Surrogate-model predictions

crystal; case; method; result
polar orthorhombic HfO2; single Fe atom replacing Hf with the Ba_Hf substitutional defect as its nearest neighbour; surrogate HSE06; binding energy of the pair in charge state 0 1.04 eV
cubic BN; single F atom replacing N next to Na occupying one B site; estimated HSE06; binding energy (positive if they attract) (Fermi level at the conduction band's bottom) 2.32 eV